Machine-learning estimates, not calculations

surrogate r²SCAN+rVV10 gives Ge₄As₂Te₇(0001) covered by CuAu(101) (remark: this method failed a lab check: work of separation) a work of separation W_sep of 1 J m⁻². surrogate r²SCAN+rVV10 predicts that the interface between Sr(111) and NaCl(001) (remark: this method failed a lab check: a work of adhesion's change between two substrates) has a work of separation W_sep of 0.3 J m⁻². surrogate r²SCAN+rVV10 predicts that Bi₂Ir₂O₇(100) covered by NiAs(101̄0) has a work of separation W_sep of 1.3 J m⁻². surrogate r²SCAN+rVV10 predicts that the interface between Al(111) and IrSi(011) (remark: this method has passed no lab check, and failed one on pairs that react) has a work of separation W_sep of 2.6 J m⁻². surrogate r²SCAN+rVV10 gives TaSe₃(001) covered by V₂C(110) a work of separation W_sep of 3.1 J m⁻². surrogate r²SCAN+rVV10 predicts that Nb₃B₄(001) covered by ZrSi₂(010) has a work of separation W_sep of 4.3 J m⁻². surrogate r²SCAN+rVV10 predicts that Fm-3m Ag(100) on Im-3m W(111) has a work of separation W_sep of 2.9 J m⁻². surrogate r²SCAN+rVV10 predicts that Ti₉Se₂(010) covered by LaPb₃(110) has a work of separation W_sep of 1.6 J m⁻². surrogate r²SCAN+rVV10 gives TiPtGe(110) covered by Ta₂N(112̄1̄) (remark: this method failed a lab check: work of separation) a work of separation W_sep of 3.5 J m⁻². surrogate r²SCAN+rVV10 gives SrGa₄(112) covered by Ag₂F(011̄1) a work of separation W_sep of 1.6 J m⁻². surrogate r²SCAN+rVV10 gives GdSb(100) covered by Mo₅Si₃(100) a work of separation W_sep of 2.8 J m⁻². surrogate r²SCAN+rVV10 predicts that Pd(100) covered by Co₂FeAl(100) has a work of separation W_sep of 5.3 J m⁻². surrogate r²SCAN+rVV10 gives Pm-3m SmRh(100) on Imma BaAg2(011) a work of separation W_sep of 2.1 J m⁻². surrogate r²SCAN+rVV10 predicts that Cmcm ScSi(010) on Pm-3m LaMg(110) has a work of separation W_sep of 1.6 J m⁻². surrogate r²SCAN+rVV10 gives the interface between Sc(0001) and baddeleyite-structured ZrO₂(001) (remark: this method failed a lab check: a work of adhesion's change between two substrates) a work of separation W_sep of 2.7 J m⁻². surrogate r²SCAN+rVV10 gives Mo(100) covered by Ta₃Al₂C(100) a work of separation W_sep of 5.9 J m⁻². surrogate r²SCAN+rVV10 gives Mg₃Sb₂(0001) covered by Ti₃SiC₂(0001) (remark: this method failed a lab check: work of separation) a work of separation W_sep of 2.4 J m⁻². surrogate r²SCAN+rVV10 gives Ba(110) on TiO2(100) (rutile structure) (remark: this method failed a lab check: a work of adhesion's change between two substrates) a work of separation W_sep of 1.7 J m⁻². surrogate r²SCAN+rVV10 gives BaZnF₄(010) covered by Ag₂F(101̄0) (remark: this method failed a lab check: work of separation) a work of separation W_sep of 0.6 J m⁻². surrogate r²SCAN+rVV10 predicts that I4/mcm KN3(001) on Pmmm KAuO2(010) has a work of separation W_sep of 0.2 J m⁻². surrogate r²SCAN+rVV10 gives P4/mmm FeNi(100) on R-3m B6O(01-12) (remark: this method failed a lab check: work of separation) a work of separation W_sep of 3.5 J m⁻². surrogate r²SCAN+rVV10 predicts that La₂SiO₅(100) covered by ZrRu(100) (remark: this method failed a lab check: work of separation) has a work of separation W_sep of 1.9 J m⁻². surrogate r²SCAN+rVV10 gives Ba₂OTe(001) covered by YbHg(110) (remark: this method failed a lab check: work of separation) a work of separation W_sep of 0.7 J m⁻². surrogate r²SCAN+rVV10 predicts that CaZrO₃(010) covered by BaZnF₄(010) has a work of separation W_sep of 0.8 J m⁻². surrogate r²SCAN+rVV10 gives Ag₂BaS₂(101̄1) covered by MoP(101̄1) (remark: this method failed a lab check: work of separation) a work of separation W_sep of 1.5 J m⁻². surrogate r²SCAN+rVV10 predicts that Pd₇Se₂(001) covered by CuAu₃(110) has a work of separation W_sep of 2.4 J m⁻². surrogate r²SCAN+rVV10 predicts that the interface between Na(110) and BaF₂(110) (remark: this method failed a lab check: a work of adhesion's change between two substrates) has a work of separation W_sep of 0.4 J m⁻². surrogate r²SCAN+rVV10 gives Tl(0001) covered by MgPd(111) a work of separation W_sep of 1.9 J m⁻². surrogate r²SCAN+rVV10 predicts that HoTe(100) covered by ZrH₂(101) has a work of separation W_sep of 1.2 J m⁻². surrogate r²SCAN+rVV10 gives ZrTe₂(0001) covered by TiAl(110) a work of separation W_sep of 1.1 J m⁻². surrogate r²SCAN+rVV10 gives Fm-3m Ag(111) on Fd-3m C(110) (remark: this method failed a lab check: work of separation) a work of separation W_sep of 1.7 J m⁻². surrogate r²SCAN+rVV10 predicts that P6/mmm YGa2(11-20) on Cmcm ZrSi2(010) has a work of separation W_sep of 2.8 J m⁻².